Within ML-r²SCAN, Sr2Ni9Al in R3 is found to have an ω_p of 2.51 eV. Within an ML model of the bands' velocities (r2SCAN, with PBEsol's spin-orbit correction), AuV7 in I4/mmm is found to have a plasma energy ħω_p (r2SCAN) of 3.49 eV. CsIn2As2 in I4/mmm was studied in ML-r²SCAN, where its ω_p equals 3.33 eV. Zn4OsSc5 in I422 was studied in ML-r²SCAN, where its ω_p equals 3.02 eV.